Estimates for ideal, clean interfaces

[ML-r²SCAN+rVV10] CsCl-type SmRh (110) deposited on α-Ti2Se (100): work of separation = 2.88 J/m²
[ML-r²SCAN+rVV10] cubic Ir3Ge7 (110) deposited on fcc Ag (110): work of separation = 1.88 J/m²
[ML-r²SCAN+rVV10] cubic YPo (100) deposited on cubic HfW2 (110): work of separation = 2.58 J/m²
[ML-r²SCAN+rVV10] rhombohedral Y2C (10-14) deposited on hcp Os (10-11): work of separation = 3.42 J/m²
[ML-r²SCAN+rVV10] hexagonal Zr (0001) deposited on cubic Rb3AuO (110) (remark: this method failed a lab check: work of separation): work of separation = 1.56 J/m²
[ML-r²SCAN+rVV10] cubic Si (110) deposited on cubic CdTe (100): work of separation = 1.22 J/m²
[ML-r²SCAN+rVV10] orthorhombic Nb2C (100) deposited on bcc W (110): work of separation = 4.02 J/m²
[ML-r²SCAN+rVV10] Os (0001)–corundum-type Al2O3 (11−20) interface (remark: this method failed a lab check: a work of adhesion's change between two substrates): work of separation = 1.51 J/m²
[ML-r²SCAN+rVV10] Fm-3m Ag(110) on I-4 ZnAl2Te4(100) (remark: this method failed a lab check: work of separation): work of separation = 0.71 J/m²
[ML-r²SCAN+rVV10] P4/nmm TaMoN(001) on Pm-3m PbTiO3(100) (remark: this method failed a lab check: work of separation): work of separation = 1.87 J/m²
[ML-r²SCAN+rVV10] cubic CoSi (111) deposited on orthorhombic Y3Ge4 (001): work of separation = 2.87 J/m²
[ML-r²SCAN+rVV10] orthorhombic PtGe (001) deposited on PbFCl-type LaSF (101) (remark: this method failed a lab check: work of separation): work of separation = 0.83 J/m²
[ML-r²SCAN+rVV10] trigonal MgBe2N2 (0001) deposited on rhombohedral YOF (0001): work of separation = 0.45 J/m²
[ML-r²SCAN+rVV10] B27-TiB (001) deposited on orthorhombic RuSb2 (110) (remark: this method failed a lab check: work of separation): work of separation = 2.35 J/m²
[ML-r²SCAN+rVV10] Pm-3m NbRh3(100) on Pnma LaScO3(100) (remark: this method failed a lab check: work of separation): work of separation = 2.08 J/m²
[ML-r²SCAN+rVV10] Ca (111)–Sr2TiO4 (001) interface (remark: this method failed a lab check: a work of adhesion's change between two substrates): work of separation = 0.87 J/m²
[ML-r²SCAN+rVV10] hexagonal WC (10-11) deposited on L10 NbIr (110): work of separation = 5.36 J/m²
[ML-r²SCAN+rVV10] Co (0001)–Pb-terminated PbTiO3 (100) interface (remark: this method failed a lab check: a work of adhesion's change between two substrates): work of separation = 0.98 J/m²
[ML-r²SCAN+rVV10] tetragonal Na2HgO2 (001) deposited on ε-GaSe (0001): work of separation = 0.27 J/m²
[ML-r²SCAN+rVV10] Al3Sc (111)–Mo-terminated Mo3Si (001) interface (remark: this method has passed no lab check, and failed one on pairs that react): work of separation = 3.1 J/m²
[ML-r²SCAN+rVV10] bcc Ra (100) deposited on TiO2 (100) (P4_2/mnm) (remark: this method failed a lab check: work of separation): work of separation = 1.2 J/m²
[ML-r²SCAN+rVV10] R-3m Bi(0001) on I4/mcm Ni2B(101): work of separation = 1.53 J/m²
[ML-r²SCAN+rVV10] hexagonal NdGa2 (10-12) deposited on B2 YAg (110): work of separation = 2.06 J/m²
[ML-r²SCAN+rVV10] Pmmn RuB2(100) on I4/mmm Gd2BiO2(103): work of separation = 2.02 J/m²